## Bi₆PtZn₅ (P2/m)
ML-r2SCAN results
imaginary dielectric function ε_2(633 nm): 25

## BaAl8Zn4Se11 (P-4m2)
ML-r2SCAN+rVV10 results
ratio of bulk to shear moduli (K/G): 2.1

## ZrBeO₃ (R-3)
ML-r2SCAN+rVV10 results
frequency of the highest longitudinal optical (LO) mode at the Γ point: 889 1/cm

## KHoS₂ (R-3m), temp. 300 K
ML-r2SCAN results
heat-capacity-weighted phonon–phonon linewidth in per cent of frequency: 1.4

## Ac₂U₂O₇ (Imma)
ML-r2SCAN+U results
calculated density: 9 g cm⁻³

## MgIn2Cl8 (C2/m)
ML-r2SCAN+U+rVV10 results
electron effective mass m_e* along the c direction: 0.5 m₀

## PtAu₈Ge₂ (C2/m)
ML-r2SCAN results
formation energy per atom including spin-orbit coupling: 0.1 eV/atom

## Sr₅Pm₈Zn₄O₂₁ (I4/m)
ML-r2SCAN results
frequency of the highest longitudinal optical (LO) mode at the Γ point: 615 1/cm

## Sr₂LaGaS₅ (Cmc2₁)
ML-r2SCAN+rVV10 results
Poisson ratio: 0.28

## RuOF₂ (Immm)
ML-HSE06 results
refractive index: 3.3

## As₂Se₂S (R-3m), temp. 300 K
ML-r2SCAN+rVV10 results
4ph percentage of the scattering rate of heat-carrying modes: 12

## CuMg₂Ga₃O₈ (R3m)
ML-r2SCAN+U and HSE06 results
highest longitudinal piezoelectric coefficient g: 24 mV m/N